ML estimates for possibly hypothetical materials (not simulated directly)

ML-r2SCAN+U predicts that CaMn3O7 (R-3) (at 300 K) has a heat capacity weighted anharmonic linewidth percent of frequency of 0.82.
ML-r²SCAN predicts that CaYAgSe3 (P21/m) (at 300 K) has a heat capacity weighted anharmonic linewidth percent of frequency of 4.26.
ML-r2SCAN+rVV10 gives Cu3ScB2Te2S4 (P3m1) (at T = 300 K) a heat capacity weighted anharmonic linewidth percent of frequency of 2.33.
ML-r²SCAN gives Mn4P6ON12 (I-43m) (at T = 300 K) a heat capacity weighted anharmonic linewidth percent of frequency of 0.72.
ML-r²SCAN gives In2Y3Gd3O12 (Cc) (at T = 300 K) a heat capacity weighted anharmonic linewidth percent of frequency of 2.87.
ML-r2SCAN+U gives CaTiB2O6 (R-3) (at T = 300 K) a heat capacity weighted anharmonic linewidth percent of frequency of 1.61.
ML-r²SCAN gives ordered ZnTe0.125S0.875 (F-43m) (at T = 300 K) a heat capacity weighted anharmonic linewidth percent of frequency of 1.23.
ML-r²SCAN gives TcBaO3 (Pnma) (at T = 300 K) a heat capacity weighted anharmonic linewidth percent of frequency of 1.71.
ML-r²SCAN predicts that CrLaCo3O6 (R-3c) (at T = 300 K) has a heat capacity weighted anharmonic linewidth percent of frequency of 2.14.
ML-r2SCAN+rVV10 gives ordered MgTe0.5S0.5 (R3m) (at T = 300 K) a heat capacity weighted anharmonic linewidth percent of frequency of 1.09.
ML-r²SCAN gives GeTa2O6 (R3m) (at T = 300 K) a heat capacity weighted anharmonic linewidth percent of frequency of 4.09.
ML-r2SCAN+rVV10 gives PbAgBr4 (P2_1/c) (at T = 300 K) a heat capacity weighted anharmonic linewidth percent of frequency of 7.90.